Estimates, from a fitted model

# ML-estimated bulk modulus [GPa]; ML-estimated formation enthalpy [eV per atom]; ML-estimated shear modulus [GPa]; ML-estimated linear thermal expansion coefficient [10⁻⁶/K]; ML-estimated highest optical phonon frequency [THz]
ScGaP₂ (scandium gallium phosphide), 76 -0.94 32 7.2 11.5
Bi₀.₀₄Sb₀.₉₆ (bismuth antimonide), 40.2 -0.04 22 12.7 4.45
Sr3Al4Zn2Te2Se9, 38.7 -1.34 21 12.5 12.4
Mg₂AlSbO₆, 182 -2.73 110 7.5 23.1
B2Fe2Mg, 144 -0.28 90 11.5 21.9
Li₂Gd₂Ga₅I₂₁Cl₂, 14.1 -1.02 7.0 24.6 9.18
La₂Ni₂Sb (lanthanum nickel antimonide), 70 -0.69 25 14.1 5.65
PrIGe, 28.7 -1.24 15 20.9 7.19
Pr-Ti-Al compound PrTi₂Al, 73 -0.26 35 11.2 8.93
LiInMo4O8 (space group F-43m), 153 -1.96 50 8.5 21.2
Cs₅H₃S₅O₁₄, 17.4 -1.67 9 36.2 54.0
Na₃Tl₃GaSb₃P₂, 28.6 -0.25 13 21.6 9.13
Mo2P, 248 -0.45 110 7.9 12.9
Lu0.8Eu0.2CoGe3, 105 -0.52 53 12.6 9.29
Fe₀.₉₁Co₀.₀₉Se (iron cobalt selenide), 38.8 -0.37 21 17.1 8.43
La₂Pt₂O₇ (lanthanum platinum oxide), 175 -2.19 68 7.8 19.8
tetragonal Ta₄.₉₂Pt₀.₀₈GeAl₂ (space group #140), 196 -0.36 100 7.7 13.3
tetragonal AgSmTe₂ (silver samarium telluride) (space group #122), 45.8 -1.06 22 14.1 4.53
BaBF₅, 41.9 -3.68 21 21.6 32.0
Sc0.2Ti0.8, 91 -0.04 41 9.1 7.53
NaBaO₂ (sodium barium oxide), 61 -2.12 30 19.5 16.9
Sb₃Al₂, 51 -0.20 28 9.1 9.38
TaVCr₂O₈ (tantalum vanadium chromium oxide), 127 -2.59 80 5.5 27.2
VB4, 241 -0.45 230 6.3 30.3
Pr₂Ti₂O₇ (praseodymium titanium oxide), 169 -3.62 80 10.6 23.2
MoCl₆ (molybdenum chloride), 11.3 -0.88 6.8 34.1 13.9
Co-Re compound Co₀.₈₈Re₀.₁₂, 206 0.03 100 10.3 8.30
cubic YbO₆ (ytterbium oxide) (space group #221), 26.2 -1.11 14 21.2 38.7
Tm3Fe2As3O15, 125 -2.44 55 6.3 27.6
PrRu₄Ge₁₂ (praseodymium ruthenium germanide), 132 -0.35 68 11.1 9.09
La₂HgS₄ (lanthanum mercury sulfide), 64 -1.85 26 10.9 9.85
PbF (lead fluoride), 45.5 -1.60 15 25.0 6.21